Q: What does ML-DFT-r2SCAN give for rhombohedral Zn2YSbO6 (No. 146)?
A: The electronic permittivity by r2SCAN is 4.03.

Q: What does ML-DFT-r2SCAN give for SiO2/HfO2 (amorphous, oxide dipole layer with Li/In = 75/25) (remark: a learned potential made the glass; this method failed a lab check; the HfO2 is largely crystalline)?
A: The threshold shift is -0.760 V.

Q: What does ML-DFT-HSE06 give for a Cu_Mo center in hexagonal CuMoO2 (copper molybdenum oxide) (No. 194) (remark: further charges may be stable)?
A: The transition level above valence band (0/-1) is 0.78 eV.

Q: What does ML-r²SCAN+rVV10 with HSE06 band edges give for a ZrN(100) contact to monolayer SnS2 (remark: this method failed a lab check)?
A: The electron barrier is 0.18 eV.

Q: What does ML-DFT-r2SCAN give for VAl2 (I-43m)?
A: The formation energy is -0.22 eV/atom.

Task: estimate the ML-r²SCAN, averaged at 300 K, over all directions result for Al2GeO5 (Pnnm).
Answer: mean hole mass 3.4 mₑ

Task: estimate the ML-r²SCAN+rVV10 with HSE06 band edges result for corundum-structured Ga2O3(11−20) covered by Mg(0001).
Answer: electron barrier 0.05 eV

Task: estimate the ML-DFT-HSE06 result for the (110) surface of Ga2SiTe (I-42d) (from the bulk band edges).
Answer: ionization energy 5.09 eV

Q: What does ML-r²SCAN on a learned potential's paths give for migration of the gallium vacancy in orthorhombic Sr3Al4Ga3As3P6 (No. 57) (ion charge: 3, path: the easiest)?
A: The migration barrier is 1.35 eV.

Q: What does ML-DFT-r2SCAN give for AlIn on amorphous Al2O3 with 4.5 O/nm² between them (remark: a learned potential made the glass; this method failed a lab check)?
A: The effective work function is 3.95 eV.

Task: estimate the ML-DFT-r2SCAN result for amorphous silicon lanthanum magnesium boron oxide (La/(Si+La+Mg+B) = 0.42, Mg/(Si+La+Mg+B) = 0.07, B/(Si+La+Mg+B) = 0.04) (remark: a learned potential made the glass).
Answer: static dielectric constant 12.9

Task: estimate the ML-DFT-r2SCAN result for CaMgCu2Al2 (P-3m1).
Answer: formation energy -0.24 eV/atom

Q: What does ML-r²SCAN with hybrid band edges give for amorphous Y0.8Hf0.2O1.6 deposited on Ga2AsP (remark: a learned potential made the glass; this method failed a lab check)?
A: The electron barrier is 1.45 eV.

Q: What does ML-DD-r²SCANH with spin-orbit coupling give for Hf2TeS5 (Pm)?
A: The estimated band gap is 1.20 eV.

Q: What does ML-r²SCAN and HSE06 give for Sc3AlVS7 (P63)?
A: The electronic permittivity is 6.77.

Task: estimate the ML-DFT-r2SCAN result for tetragonal CuIn3As2Se2 (001) (No. 115).
Answer: ionization energy 5.53 eV

Task: estimate the ML-DFT-r2SCAN result for monoclinic K3LaYScSe6 (No. 7).
Answer: electronic permittivity by r2SCAN 5.22

Q: What does ML-r²SCAN with HSE06 band edges give for a Sn_In center in tetragonal ordered In0.5Ga0.5P (No. 115) (remark: further charges may be stable)?
A: The transition level above valence band (+1/0) is 1.74 eV.

Task: estimate the ML-DFT-r2SCAN result for amorphous Al41Ta30As29 oxide (remark: a learned potential made the glass).
Answer: formation energy -2.73 eV/atom

Q: What does ML-r²SCAN+rVV10 with HSE06 band edges give for a Ba_Rb center in orthorhombic RbKS (rubidium potassium sulfide) (No. 62) (remark: further charges may be stable)?
A: The transition level above valence band (+1/0) is 3.34 eV.

Task: estimate the ML-DFT-r2SCAN result for crystalline WYN2 on amorphous ZrO2 with 2 O/nm² between them (remark: a learned potential made the glass; this method failed a lab check).
Answer: effective work function 3.55 eV

Q: What does ML-DFT-r2SCAN give for orthorhombic Mg3SnP2Se2 (010) (No. 26)?
A: The ionization energy is 5.61 eV.

Q: What does ML-DFT-r2SCAN give for the (001) surface of monoclinic InBiS3 (indium bismuth sulfide) (No. 11)?
A: The adsorption energy of N by r2SCAN is 1.94 eV.

Task: estimate the ML-DFT-r2SCAN result for cubic Ra2MgPoO6 (No. 225).
Answer: bulk modulus 112 GPa